Rough figures, taken from calculations and perturbed at random

## TiO2 (space group I41/amd), -5 state of Al_Ti + V_Ti complex, anatase
approximate HSE06 results
remark: The guest and the vacancy have formal charges of one sign, so they may repel, and be kept together only by the definition
kinetic barrier to long-range diffusion (within the (1 0 -1) plane): 2.16 eV

## Rh, Zn(Rh) diffusing via V(Rh), fcc
approximate r2SCAN results
energy barrier for diffusion (excluding formation) (in all three dimensions): 2.34 eV

## YOF (space group R-3m), S interstitial [+2], rhombohedral
approximate HSE06 results
remark: In r2SCAN a form with the displaced host atom further from the guest, or the host further rearranged, lies up to 0.6 eV below the lowest compact form; In r2SCAN the search met a form with two or more host atoms on other elements' sites, 2.3 eV under the path's top
rate-limiting migration barrier (within the (0 0 1) plane): 1.95 eV

## InP (space group F-43m), vacancy-mediated arsenic diffusion, zinc-blende, on P's site, paired with a vacancy of P, charge +1
approximate HSE06 results
migration barrier (in all three dimensions): 2.43 eV

## BAs (space group F-43m), Zr interstitial in the 0 charge state, zinc-blende
approximate HSE06 results
hopping barrier for long-range diffusion (in all three dimensions): 2.29 eV

## 4H-SiC, Al interstitial carrying total charge +3
approximate r2SCAN results
activation energy for migration (within the (0 0 1) plane): 2.09 eV

## GaAs, -2 state of vacancy-assisted Se on As sites (with V_As), zinc-blende
approximate r2SCAN results
migration barrier (in all three dimensions): 3.52 eV

## GaP, Se on P moving with a neighbouring V_P, q = -2, zinc-blende
approximate HSE06 results
kinetic barrier to long-range diffusion (in all three dimensions): 3.17 eV